crystal & space group & case & functional & remark & ΔE$_f$(q = -1) with the Fermi energy at the VBM [eV] \\
\hline
TeO$_2$ & P2$_1$2$_1$2$_1$, No. 19 & N atom occupying a Te lattice site, under the most favorable growth conditions for the defect & ML-r²SCAN with HSE06 band edges & further charges may be stable & 5.41 \\
Al2TiO5 & Cmcm & Cd on Al's site, in the growth that favours it most & ML-r²SCAN with HSE06 band edges & further charges may be stable & 4.19 \\
IrGa$_3$O$_6$ & R$\bar{3}$, No. 148 & Ga-site vacancy, under the most favorable growth conditions for the defect & ML-r²SCAN with HSE06 band edges & further charges may be stable & 3.18 \\
Cu3Mo2O9 & P21/m & Cu vacancy, in the growth that favours it most & ML-r²SCAN with HSE06 band edges & further charges may be stable & 3.89 \\
BiCsGeTe$_3$ & P2$_1$/m, No. 11 & N atom occupying a Te lattice site, under the most favorable growth conditions for the defect & ML-r²SCAN with HSE06 band edges & further charges may be stable & 3.20 \\
BiSb7Te12 & C2/m & F on Te's site, in the growth that favours it most & ML-r²SCAN+rVV10 with HSE06 band edges & further charges may be stable & 1.62 \\
InMnCuTe$_3$ & Aea2, No. 41 & Cu-site vacancy, under the most favorable growth conditions for the defect & ML-r²SCAN+rVV10 with HSE06 band edges & further charges may be stable & 0.66 \\
NaErP4O12 & P21/c & interstitial Cu, in the growth that favours it most & ML-r²SCAN+rVV10 with HSE06 band edges & further charges may be stable & 8.48 \\
NiScSb & F$\bar{4}$3m, No. 216 & S atom occupying a Sb lattice site, under the most favorable growth conditions for the defect & ML-r²SCAN with HSE06 band edges & further charges may be stable & 3.34 \\
InN & P$\bar{4}$2$_1$m, No. 113 & antisite In on the N sublattice, under the most favorable growth conditions for the defect & ML-r²SCAN with HSE06 band edges & further charges may be stable & 4.61 \\
LuTlTe$_2$ & R$\bar{3}$m, No. 166 & Lu-site vacancy, under the most favorable growth conditions for the defect & ML-r²SCAN+rVV10 with HSE06 band edges & further charges may be stable & 0.34 \\
CuBSe$_2$ & Pna2$_1$, No. 33 & F atom occupying a Se lattice site, under the most favorable growth conditions for the defect & ML-r²SCAN with HSE06 band edges & further charges may be stable & 3.67 \\